According to ML-r2SCAN+rVV10, Na(110) in contact with rock salt-structured NaCl(110) (remark: this method failed a lab check) has a reversible work per unit area to separate the interface into two free surfaces of 0.30 J m-2.
At the ML-r2SCAN on a learned potential's paths level, migration of the fluorine interstitial in KBCF6 [#14] (ion charge: -1, path: the easiest) shows a diffusion barrier of 0.18 eV.
According to ML-r2SCAN+rVV10 with HSE06 band edges, a P6_322 Ni3N(0001) contact on Pm-3m SrMnO3(111) (remark: this method failed a lab check) has a Schottky barrier height for electrons of 0.30 eV.
At the ML-r2SCAN level, the (131) Ti5Al surface [#65] shows a WF of 4.31 eV.
At the ML-r2SCAN level, Ga7In3Se [#129] shows a G-modulus of 13.5 GPa.
At the ML-r2SCAN with HSE06 band edges level, the F(S) defect in CuHg2GaS4 [#82] (growth conditions giving the lowest defect formation energy) (remark: further charges may be stable) shows a formation energy for EF in the middle of the band gap of 0.70 eV.
At the ML-r2SCAN level, NbPd2Se3 [#11] shows an electrical resistivity at 300 K of 143 μΩ cm.
At the ML-r2SCAN level, a single F ↔ Ga site swap in F4Ga2N [#141] (charge: 0) shows an energy required to interchange two atoms on nearby lattice sites of 5.03 eV.
According to ML-HSE06 with spin–orbit coupling, In0.1875Al0.125Ga0.6875As/In0.8125Ga0.1875P on GaAs(001) (remark: this method failed a lab check) has a barrier height for holes going from the first layer to the second layer of 0.37 eV.
At the ML-PBEsol level, Y2ScInN [#123] shows an electrical resistivity at 300 K of 27.2 μΩ cm.
According to an ML model of the study of adsorption in HSE06 (starting from r2SCAN's structures), the (001) CaRh2B2 surface [#70] has a S adsorption energy (HSE06) of -2.31 eV.
At the ML-r2SCAN with HSE06 band edges level, AuAl2/Si(110) (remark: this method failed a lab check) shows a Schottky barrier height for electrons of 0.70 eV.
At the ML-r2SCAN level, Nb6ZnC3Sb2 [#63] shows a G-modulus of 83 GPa.
At the ML-r2SCAN level, the (001) ZnS2O5 surface [#60] (from the bulk band edges) shows an ionization potential of 7.04 eV.
According to ML-r2SCAN with HSE06 band edges, the Ga(N) defect in YGa4N5 [#29] (remark: further charges may be stable) has a transition level ε(0/-1) measured from the VBM of 2.01 eV.
At the ML-r2SCAN level, In3Sn on amorphous Al2O3 with 2 O/nm² between them (remark: a learned potential made the glass) shows a work per unit area to separate the interface without relaxation of 1.50 J m-2.
At the ML-r2SCAN level, barium orthoborate [#167] shows an electron effective mass m* of 0.59 m0.
According to ML-r2SCAN, Zr3Ti2Os3 [P63/mcm] has a G-modulus of 59 GPa.
According to ML-r2SCAN, V2Mn3Sn3 [#47] has an estimated band gap Eg of 0.00 eV.
At the ML-RPBE level, the (110) surface of CaNiTi2O6 [C2/c] shows an energy of carbon adsorption with the revised Perdew–Burke–Ernzerhof (RPBE) functional of 4.44 eV.
According to an ML model of a dielectric-dependent hybrid with spin–orbit coupling, LaGa0.75Sc0.25O3/K0.5Na0.5NbO3 on SrZr0.5Ti0.5O3(001) (remark: this method failed a lab check) has a barrier height for holes going from the first layer to the second layer of -0.22 eV.
According to ML-r2SCAN, Sc3Ge6N11 [#100] has an electron effective mass m* of 1.52 m0.
At the ML-r2SCAN level, the (110) surface of Sc2CoNi [Fm-3m] shows a surface energy per unit area of 1.68 J m-2.
At the ML-r2SCAN level, TlHf [#225] shows an incompressibility of 95 GPa.
According to ML-r2SCAN+rVV10, Cr2ZnSi [Fm-3m] has an estimated band gap Eg of 0.00 eV.
At the ML-r2SCAN level, NbCrN on diamond(110) shows an interface energy E_int of 3.42 J m-2.
At the ML-r2SCAN+rVV10 with HSE06 band edges level, monolayer GaSe/RuO2(110) (remark: this method failed a lab check) shows a Schottky barrier height for electrons of 2.09 eV.
According to ML-r2SCAN+rVV10 with HSE06 band edges, Fm-3m RbH(100) on I-42d SiO2(110) has a barrier height for holes going from the film to the substrate of 4.66 eV.
At the ML-r2SCAN+rVV10 with HSE06 band edges level, the Li(Mg) defect in trimagnesium diantimonide [#164] (remark: further charges may be stable) shows a transition level ε(0/-1) measured from the VBM of 0.00 eV.
According to ML-r2SCAN, Li2Tl2MnO6 [#12] has a formation energy per atom of -1.47 eV/atom.
According to ML-r2SCAN, PbSm2O4 [#62] has an average linear thermal expansion coefficient at 300 K of 9.5 ppm/°C.
At the ML-r2SCAN+rVV10 with HSE06 band edges level, monolayer GeS/NbN(100) (remark: this method failed a lab check) shows a Schottky barrier height for electrons of 0.57 eV.